Approximate values from a learned model:

ML-r²SCAN gives ordered Sn0.8Si0.2 (space group C2/c) a cohesive energy of the solid of 3.42 eV/atom.

ML-r2SCAN+rVV10 predicts that KTlGa6GeSe10 (space group R3) has a cohesive energy of the solid of 3.47 eV/atom.

ML-r²SCAN gives rubidium scandium oxide (RbSc3O4) (space group R-3m) a cohesive energy of the solid of 6.06 eV/atom.

ML-r²SCAN predicts that copper zirconium oxide (Cu4ZrO4) (space group P21/c) has a cohesive energy of the solid of 5.15 eV/atom.

ML-r2SCAN+rVV10 predicts that Sr2NiH5 (space group I4mm) has a cohesive energy of the solid of 3.13 eV/atom.

ML-r²SCAN predicts that La2W2O13Te2 (space group P-1) has a cohesive energy of the solid of 5.89 eV/atom.

ML-r2SCAN+rVV10 gives Pa4H12Se3S (space group Cm) a cohesive energy of the solid of 4.12 eV/atom.

ML-r²SCAN gives La2AuIn3 intermetallic (space group Fmmm) a cohesive energy of the solid of 3.81 eV/atom.

ML-r2SCAN+rVV10 gives Ba3Sr4Ga2Au3 (space group Pm) a cohesive energy of the solid of 3.18 eV/atom.

ML-r²SCAN gives Pt4Ir2Al2Sc2Ca3 (space group Pm) a cohesive energy of the solid of 5.53 eV/atom.

ML-r²SCAN predicts that Er7Co2Al2 intermetallic (space group Imm2) has a cohesive energy of the solid of 4.47 eV/atom.

ML-r²SCAN gives ZnHf(BO3)2 (space group R-3) a cohesive energy of the solid of 6.52 eV/atom.

ML-r²SCAN gives La2NiAu intermetallic (space group Pmc21) a cohesive energy of the solid of 4.56 eV/atom.

ML-r²SCAN predicts that Sn3CrNi16GePTeSb (space group Imm2) has a cohesive energy of the solid of 4.34 eV/atom.

ML-r2SCAN+rVV10 predicts that Ba2CrTiSe6 (space group P-3m1) has a cohesive energy of the solid of 4.48 eV/atom.

ML-r²SCAN predicts that gold lead molybdenum oxide (Au2PbMoO6) (space group P-1) has a cohesive energy of the solid of 4.46 eV/atom.